Approximate values from a learned model for real and hypothetical materials (not first-principles results).

formula & space group & system & functional & remark & result \\
\hline
β-(Al$_{0.375}$Ga$_{0.625}$)$_{2}$O$_{3}$/β-Al$_{1.5}$In$_{0.25}$Ga$_{0.25}$O$_{3}$ heterojunction, strained to β-Al$_{1.5}$In$_{0.5}$O$_{3}$ ($\bar{2}$01) & - & - & an ML model of a dielectric-dependent hybrid + SOC & this method failed a lab check & electron barrier from the first layer into the second 0.45 eV \\
CaZr0.5Hf0.5O3/BaTi0.25Ge0.75O3 on BaSn0.25Ti0.75O3(001) & - & - & an ML model of a dielectric-dependent hybrid + SOC & this method failed a lab check & electron barrier from the first layer into the second -2.76 eV \\
Bi$_{2}$S$_{3}$(100) deposited on KO(010), lattice match 3 & - & - & ML-r2SCAN+rVV10 with HSE06 band edges & - & valence offset (film less substrate) -0.95 eV \\
Ca5MgTe3S3 & C2/m & at 300 K & ML-r2SCAN & - & isotopically pure lattice thermal conductivity 2.82 W/(m K) \\
Na$_{3}$H$_{2}$I & P$\bar{3}$m1 & - & ML-r2SCAN+rVV10 & - & electron effective mass 0.48 electron masses \\
Pm-3m KZnF3(100) on R-3m RbLuSe2(11-20) & - & - & ML-r2SCAN+rVV10 with HSE06 band edges & - & valence offset (film less substrate) -3.95 eV \\
LiOH(001) deposited on KNbO$_{3}$(010) & - & - & ML-r2SCAN+rVV10 with HSE06 band edges & - & valence offset (film less substrate) 0.65 eV \\
In0.3125Ga0.6875As0.75Sb0.25/Al0.75Ga0.25As0.4375Sb0.5625 on In0.125Al0.875Sb(001) & - & - & ML-HSE06 + SOC & this method failed a lab check & electron barrier from the first layer into the second 0.95 eV \\
Ta(110)/ML SnSe$_{2}$ contact & - & - & ML-r2SCAN+rVV10 with HSE06 band edges & this method failed a lab check & electron barrier 0.61 eV \\
Ti(0001)/NbB(001) & - & - & ML-r2SCAN+rVV10 & this method failed a lab check & work of separation 4.88 J/m² \\
W$_{2}$Pt$_{6}$TiScC$_{6}$ & Cm & - & ML-r2SCAN, quasi-harmonic to first order & - & mean linear thermal expansion at 300 K by r2SCAN 6.3 10⁻⁶/K \\
Ti$_{3}$Zr$_{2}$H$_{4}$ & P$\bar{3}$m1 & - & ML-HSE06 & - & estimated band gap 0.00 eV \\